Surrogate-model predictions

- rhombohedral CoIn3Li4O8 (R-3m, No. 166): ML-r2SCAN+rVV10 shear elastic modulus 65 GPa
- BaSrZn3Mo3Pd (P-6m2): ML-r2SCAN shear elastic modulus 28.7 GPa